# Values estimated by a neural network for possibly hypothetical materials

ML-r2SCAN with hybrid band edges run on a-Sn0.6Sc0.4O1.8/Si heterojunction (remark: a learned potential made the glass; this method failed a lab check) finished: conduction band discontinuity ΔE_c (positive if higher in Sn0.6Sc0.4O1.8) = -0.40 eV
ML-r2SCAN meta-GGA run on Au3Nb5 in No. 123 finished: plasma frequency ω_p = 4.80 eV
ML-r2SCAN meta-GGA run on Ge2ON2 in Cmc21 finished: electronic contribution to the dielectric constant = 3.77
ML-r2SCAN meta-GGA run on amorphous SiO2/HfO2 with a mixed-oxide dipole layer (75% Ga, 25% Rb) (remark: a learned potential made the glass; this method failed a lab check; the HfO2 is largely crystalline) finished: threshold voltage shift = -0.564 V
ML-r2SCAN+rVV10 run on Sr2LaZnCuTe2Se3 in No. 1, neutral Se vacancy defect (Vac_Se), Se-rich finished: formation enthalpy = 3.81 eV
ML-HSE06 hybrid DFT run on Mg2Ge in Fm-3m, Ge vacancy (remark: further charges may be stable) finished: E(0/+) - E_VBM = 0.49 eV
ML-r2SCAN and r2SCAN+rVV10 run on MoSe4 in P21 finished: static dielectric constant ε_0 = 10.2
ML-r2SCAN meta-GGA run on Y3Ti on amorphous SiO2 (remark: a learned potential made the glass) finished: unrelaxed work of separation = 3.59 J m⁻²
ML-r2SCAN meta-GGA run on Ni58N18Si17W7 glass (remark: a learned potential made the glass; the modulus is about 15% above a fully relaxed glass's) finished: modulus of elasticity = 138 GPa
ML-HSE06 hybrid DFT run on CsHPO3F in P-1 finished: predicted band gap = 7.17 eV
ML-r2SCAN+rVV10 with HSE06 band edges run on mullite-type Bi2Al4O9(010)/tetragonal ZnCN2(110) heterojunction finished: valence band discontinuity ΔE_v (positive if higher in Bi2Al4O9) = -0.44 eV
ML-r2SCAN+rVV10 with HSE06 band edges run on F-43m SiC(110) on I23 Bi12SiO20(100) finished: valence band discontinuity ΔE_v (positive if higher in SiC) = 1.16 eV